Surrogate-model predictions

formula  functional  remark  interfacial work of separation [J/m^2]
Cmcm YGe3(001) on P-3m1 Ge2As2Te5(0001)  surrogate r2SCAN+rVV10  this method failed a lab check: work of separation  0.8
LuRh$_2$(110) on top of Pt(111)  surrogate r2SCAN+rVV10  -  4.4
P212121 GeF2(011) on P21/c Ca3WO6(001)  surrogate r2SCAN+rVV10  -  1.5
P4/mmm PdHg(111) on Pmmn Ag3Sn(100)  surrogate r2SCAN+rVV10  -  2.1
Hf$_3$Te$_2$(001) on top of AlB2-type YSi$_2$(10$\bar{1}$1)  surrogate r2SCAN+rVV10  -  0.5
P213 RhSi(110) on F-43m AlAs(110)  surrogate r2SCAN+rVV10  this method failed a lab check: work of separation  1.3
RbHoSe$_2$(10$\bar{1}$1) on top of CaMg$_2$As$_2$(10$\bar{1}$1)  surrogate r2SCAN+rVV10  -  0.6
ScSi(010) on top of InP(111)B  surrogate r2SCAN+rVV10  this method failed a lab check: work of separation  1.8
PbS(100) on top of hexagonal Si$_3$N$_4$(10$\bar{1}$0)  surrogate r2SCAN+rVV10  -  1.3
LaRu$_2$(110) on top of Rh(110)  surrogate r2SCAN+rVV10  -  4.9
In(110) on top of GaPO$_4$(10$\bar{1}$2)  surrogate r2SCAN+rVV10  this method failed a lab check: work of separation  1.2
NaYS$_2$(0001) on top of BiCuS$_2$(100)  surrogate r2SCAN+rVV10  -  0.7